A fitted model's guesses for known or invented materials

With ML-DFT (r2SCAN), we obtain for Ni5Zn3Ga2 (space group C2/m) an energy of formation of -0.3 eV/atom.

Calculations on Cs2SrPuCl8 (space group P2_1/m) with ML-r2SCAN+rVV10 yield an energy of formation of -2.4 eV/atom.

Calculations on ordered CsCd0.5Zn1.5F6 (space group R-3m) with ML-DFT (r2SCAN) yield a plasma frequency of 1.2 eV.

Calculations on Zn3CuO4 (space group Pmn21) with ML-hybrid DFT (HSE06) yield an electronic permittivity of 4.1.

With ML-r2SCAN+U, we obtain for Sr2V3O8(OH) (space group P2_1/m) a predicted band gap of 1.6 eV.

Calculations on the (150) surface of V2W3O12 (space group Cmm2) with ML-DFT (r2SCAN) yield a work function of 5.4 eV.

With ML-DFT (r2SCAN), we obtain for Co13Ge2(010) surface (space group P-1) an adsorption energy of F by r2SCAN of -0.8 eV.

Calculations on SrLi2O2(02-21) surface (space group P3m1) with ML-RPBE yield an adsorption energy of N by RPBE of 2.0 eV.

Calculations on ordered K3.5Li0.5Ti5O12 (space group P-1) with ML-DFT (r2SCAN) yield a mean electron mass of 13 m_e.

With ML-DFT (r2SCAN), we obtain for Li8Nb2As4O3 (space group P-1) an electronic permittivity of 9.

Calculations on NH4PbCl3 (space group P-1) with ML-hybrid DFT (HSE06) yield a predicted band gap of 3.9 eV.

Calculations on Pr at the In position in InAl2BS6 (space group P3_1) (under the most favorable growth conditions for the defect) with ML-r2SCAN+rVV10 with HSE06 band edges (remark: further charges may be stable) yield a formation energy with Fermi level in mid gap of 1.2 eV.

Calculations on amorphous B68Ti26In6 oxide with ML-r2SCAN+rVV10 (remark: a learned potential made the glass) yield a formation energy of -2.7 eV/atom.

Calculations on a P3_121 Te(10-10)/Fd-3m LuIr2(100) junction with ML-r2SCAN+rVV10 (remark: this method failed a lab check) yield a work of separation of 2.6 J/m².

Calculations on two-layer CrOI with ML-r2SCAN+rVV10 (remark: this method failed a lab check) yield a work of separation of 0.27 J/m².

With ML-DFT (r2SCAN), we obtain for Ag3Bi3GeS8 (space group R-3m) an electronic permittivity by r2SCAN of 13.